Approximate values from a learned model:

When orthorhombic Cu₃In₂VO₈F in Cmc2₁ is calculated with ML-HSE06 hybrid DFT, the predicted Eg is 3.31 eV. We ran ML-r2SCAN meta-GGA on rhombohedral Dy₂Ti₂Ge₆P₅ in R3̄m and found that its ωp is 2.96 eV. When KF (100) (Fm3̄m) with a HoTl (100) (Pm3̄m) overlayer is calculated with ML-r2SCAN+rVV10 with HSE06 band edges (remark: this method failed a lab check; 4f levels left out), the Schottky barrier height for electrons is 0.32 eV. We ran ML-r2SCAN meta-GGA on Hf and Zr on each other's sites in cubic ordered Zr₀.₈₇₅Hf₀.₁₂₅N in Fm3̄m (charge: 0) and found that its formation energy of a close antisite pair is -0.09 eV. We ran ML-r2SCAN with hybrid band edges on a GaAs channel with an a-B₀.₆Hf₀.₄O₁.₄₆N₀.₁₆ dielectric (remark: a learned potential made the glass; this method failed a lab check) and found that its conduction-band offset (B₀.₆Hf₀.₄O₁.₄₆N₀.₁₆ minus GaAs) is 2.68 eV. When monolayer HfS2 on VN(100) is calculated with ML-r2SCAN+rVV10, the rigid work of separation is 0.75 J/m². When ZrAs deposited on GaSb (001) is calculated with ML-r2SCAN meta-GGA, the interface energy is 0.83 J/m². We ran ML-r2SCAN meta-GGA on amorphous B39Ni38Si23 oxide (remark: a learned potential made the glass) and found that its static relative permittivity is 5.83. We ran an ML model of the study of a defect (r2SCAN, against HSE06's band edges) on a H interstitial in cubic MgO in Fm3̄m (remark: further charges may be stable) and found that its defect formation energy at mid-gap under the most favorable growth conditions is 2.67 eV. We ran ML-r2SCAN+rVV10 on a-ZnSnMgOx (Zn:Sn:Mg = 49:29:22) (remark: a learned potential made the glass) and found that its dens. is 5.56 g/cm^3. When the monolayer MoS₂/TiC (100) interface is calculated with ML-r2SCAN+rVV10, the rigid work of separation is 0.47 J/m². When tetragonal Pt₂Mg₃Si in P4/nmm is calculated with ML-r2SCAN meta-GGA, the G is 41.5 GPa. We ran ML-RPBE on the (001) surface of Y2U2Sn3Te2Se in I4/mmm and found that its COOH adsorption energy using the revised PBE functional of Hammer, Hansen and Nørskov is -0.13 eV. When trigonal Bi₇Te in P3̄m1 is calculated with ML-r2SCAN+rVV10, the ωp is 1.86 eV. When amorphous Si32Sr26Al25Ba17 oxynitride with 18% N is calculated with ML-r2SCAN with HSE06's shift (remark: a learned potential made the glass; this method failed a lab check), the predicted optical band gap (Tauc) is 4.52 eV. We ran ML-r2SCAN meta-GGA on monoclinic Rb₂KTlF₆ in C2/m and found that its hole mass is 7.7 m_0. We ran ML-HSE06 on a learned potential's paths on interstitial Ba (Baᵢ) diffusion in orthorhombic BaZrTeO₆ in Imm2 (ion charge: 2, path: the easiest) and found that its activation barrier for hopping is 1.27 eV. When tetragonal CaRh₂Fe₂(001) in I4/mmm is calculated with ML-r2SCAN meta-GGA, the work function φ is 2.29 eV. We ran an ML model of a dielectric-dependent hybrid + spin-orbit coupling on the interface of SrSnO₃ with Ca₀.₅Sr₀.₅ZrO₃, strained to CaTiO₃ (001) (remark: this method failed a lab check) and found that its valence-band offset (SrSnO₃ minus Sr₀.₅Ca₀.₅ZrO₃) is -0.35 eV. When Ca3MgFe4Co4O16 in P-1 is calculated with ML-r2SCAN+U and HSE06, the static k value is 13.6. When TlCr5S8 in P1 is calculated with ML-r2SCAN meta-GGA, the predicted Eg is 0.96 eV. When amorphous P35Si33Sc32 oxynitride with 30% N is calculated with ML-r2SCAN+rVV10 (remark: a learned potential made the glass), the ΔEf is -2.49 eV atom⁻¹. We ran ML-r2SCAN meta-GGA on orthorhombic LaZrNi₁₀ in Pmmm and found that its ωp is 3.64 eV. We ran ML-r2SCAN meta-GGA on Sb in hcp Co at 450 K and found that its grain boundary segregation free energy is -0.61 eV.